Task: estimate the ML-r2SCAN with HSE06 band edges result for a Sr_Ag center in Ag2GeSe4Zn (space group No. 82) (remark: further charges may be stable).
Answer: transition level ε(1+/0) measured from the VBM 1.25 eV

Task: estimate the ML-r2SCAN result for AgPd2Sr5 (space group No. 140).
Answer: plasma energy 2.34 eV

Task: estimate the ML-r2SCAN+rVV10 with HSE06 band edges result for La2O2S (01-11) on top of cubic CdSe (100), lattice match 3.
Answer: valence band lineup (La2O2S measured from CdSe) -0.89 eV

Q: What does ML-r2SCAN give for Ca3O6PdZn (space group No. 167)?
A: The ε_inf is 4.83.

Task: estimate the ML-r2SCAN result for NNb2Ti(001) (space group No. 71).
Answer: vacuum work function 3.17 eV

Task: estimate the ML-r2SCAN result for K solute in W at 750 K.
Answer: intergranular segregation free energy -2.70 eV

Q: What does ML-r2SCAN+rVV10 with HSE06 band edges give for CaZrO3 (010) on top of monoclinic Ga2O3 (100)?
A: The valence band lineup (CaZrO3 measured from Ga2O3) is 0.10 eV.

Task: estimate the ML-r2SCAN result for Co4O16S2Sc3Ti3(001) (space group No. 4).
Answer: γ_surf 0.69 J/m²

Q: What does ML-r2SCAN give for TbZn12(001) (space group No. 139)?
A: The vacuum work function is 4.10 eV.

Q: What does ML-r2SCAN+rVV10 with HSE06 band edges give for NaTaO3 (120) covered by Pd (111)?
A: The Ec − EF at the interface is 0.85 eV.

Q: What does ML-r2SCAN give for CaZrO3 (space group R-3)?
A: The ε_inf is 3.80.

Task: estimate the ML-r2SCAN result for As2Cu16Se23Si7 (space group No. 1).
Answer: rigidity modulus 29.0 GPa

Task: estimate the ML-r2SCAN with HSE06's shift result for non-crystalline niobium bismuth oxynitride (Bi/(Nb+Bi) = 0.46, N/(N+O) = 0.5) (remark: a learned potential made the glass; this method failed a lab check).
Answer: predicted Tauc-plot optical bandgap 2.62 eV

Task: estimate the ML model of a dielectric-dependent hybrid + spin-orbit coupling result for Sr0.5Ba0.5TiO3/Sr0.5Ca0.5Sn0.25Ti0.75O3, coherently strained to (001)-oriented AgTa0.25Nb0.75O3 (remark: this method failed a lab check).
Answer: valence band lineup (Ba0.5Sr0.5TiO3 measured from Sr0.5Ca0.5Sn0.25Ti0.75O3) 0.44 eV

Task: estimate the ML-r2SCAN+rVV10 result for CsPd2Te8Ti4 (space group No. 166).
Answer: predicted band gap 0.00 eV

Task: estimate the ML-r2SCAN+rVV10 result for Fm-3m K2S(111) on P-6m2 NbN(10-11) (remark: this method failed a lab check).
Answer: ideal work of separation (W_sep) 1.17 J/m²